Approximate values from a learned model for real and hypothetical materials

| crystal | symmetry | case | method | remark | result |
|---|---|---|---|---|---|
| Cr8RuZn2 | C2/m | - | ML-DFT-r2SCAN | - | colour CIELAB (L*) 79.2 |
| Mg8Ga5N10I | Imma | - | ML-DFT-r2SCAN | - | vibrational free energy (50 K) 69.5 meV/atom |
| hambergite (Be<sub>2</sub>BO<sub>4</sub>H) | - | - | ML-DFT-r2SCAN | - | vibrational free energy (1000 K) -13 meV/atom |
| HfBa<sub>2</sub>Te<sub>2</sub>Se<sub>2</sub> | P2<sub>1</sub>/m, no. 11 | - | ML-r²SCAN+rVV10 | - | distance to the next valence band 0.336 eV |
| PdIr4Zn8 | I4/mmm | - | ML-DFT-r2SCAN | - | states at Fermi level 0.290 per eV per atom |
| Hf5AlSn3 | P63/mcm | - | ML-DFT-PBEsol | - | states at Fermi level 0.62 per eV per atom |
| In<sub>0.3125</sub>Ga<sub>0.6875</sub>P–AlAs heterointerface on In<sub>0.375</sub>Ga<sub>0.625</sub>As(001) | - | - | ML-HSE06 with spin–orbit coupling | - | predicted first layer's gap 1.46 eV |
| Sm<sub>4</sub>H<sub>7</sub>N<sub>5</sub>O<sub>2</sub> | P2<sub>1</sub>/c, no. 14 | - | ML-r²SCAN+rVV10 | 4f levels left out | predicted least direct gap 2.82 eV |
| Rh3PtGa2 | Pmc21 | - | ML-DFT-r2SCAN | - | Poisson ratio 0.347 |
| FeGa2Ge | P21/c | - | ML-DFT-r2SCAN | - | highest plasma frequency 2.36 eV |
| AuBeF<sub>6</sub> | R-3, no. 148 | - | ML-r²SCAN shifted to the HSE06 gap | - | efficiency of an ideal solar cell 0.5 μm thick by direct absorption 7.2 % |
| Al2Se2S | Imm2 | - | ML-r²SCAN+rVV10 shifted to the HSE06 gap | - | direct absorption at 589 nm 0.0 per μm |
| Nb<sub>6</sub>SrO<sub>16</sub> | Amm2, no. 38 | - | ML-r²SCAN shifted to the HSE06 gap | - | direct absorption at 589 nm 0.0 per μm |
| Mg<sub>2</sub>Y | Cmmm, no. 65 | - | ML-DFT-r2SCAN | - | mean phonon frequency 160 cm-1 |
| Sr2CaPN | P4/mmm | - | ML-DFT-HSE06 | - | predicted least direct gap 1.04 eV |
| VLa<sub>8</sub>CS<sub>4</sub>N<sub>2</sub> | P1, no. 1 | - | ML-DFT-r2SCAN | - | colour CIELAB (L*) 59.8 |
| YOBr | P4/nmm, no. 129 | T/K = 300 | ML-DFT-r2SCAN | - | four phonon percent of heat carrying phonons scattering 11.3 |
| RuZr<sub>2</sub> | I4/mmm, no. 139 | - | ML-DFT-r2SCAN | - | spin polarisation at Fermi level 4 % |
| I4/mmm TaNi<sub>2</sub>(110) on an Im-3m Ta(100) substrate | - | - | ML-r²SCAN+rVV10 | - | shortest distance across 2.47 Å |
| PbBa<sub>3</sub>F<sub>18</sub>P<sub>2</sub> | Pc, no. 7 | - | ML-r²SCAN+rVV10 | - | formation energy with spin-orbit coupling -3.41 eV/atom |
| ScCu2Bi3O | R3m | - | ML-DFT-r2SCAN | - | cohesive energy 3.70 eV/atom |
| CdPbSe | P4/nmm, no. 129 | - | ML-r²SCAN+rVV10 | - | sunlight absorbed by an opaque piece 54.9 % |
| CuIn<sub>3</sub>Zn<sub>3</sub>Sc<sub>3</sub>Y | P4mm, no. 99 | - | ML-DFT-r2SCAN | - | reflectance (633 nm) 54.7 % |
| Zn<sub>4</sub>Au<sub>6</sub>Ca | P-6m2, no. 187 | - | ML-DFT-r2SCAN | - | formation energy with spin-orbit coupling -0.37 eV/atom |
| AlYSb<sub>2</sub> | P-4m2, no. 115 | - | ML-r²SCAN+rVV10 | - | electron mass (in the ab plane) 0.34 m_e |
| SrMgPd4Sb2 | R-3m | - | ML-DFT-r2SCAN | - | interband ε2 (1.5 eV) 14.0 |
| Mg2Ni7 | C2/m | - | ML-DFT-r2SCAN | - | interband ε2 (1.5 eV) 26.3 |
| KNiCoSe2 | C222 | - | ML-DFT-r2SCAN | - | states at Fermi level 0.241 per eV per atom |
| Hf<sub>2</sub>GeLi | Fm-3m, no. 225 | - | ML-DFT-r2SCAN | - | rms Fermi velocity 4.13 ×10⁵ m/s |
| Ba(H2AsO2)2 | Pc | - | ML-DFT-r2SCAN | - | r2SCAN gap without the coupling 4.72 eV |
| VTaZrMg<sub>2</sub>Hf | P4/nmm, no. 129 | - | ML-DFT-r2SCAN | - | predicted band gap with spin-orbit coupling 0.00 eV |
| ordered Ga<sub>0.25</sub>Al<sub>0.75</sub>Au | R-3m, no. 166 | - | ML-DFT-r2SCAN | - | formation energy with spin-orbit coupling -0.27 eV/atom |